Q: What does ML-r²SCAN give for Y2Ru4AsB4 [Fmmm]?
A: The bulk modulus B is 192 GPa.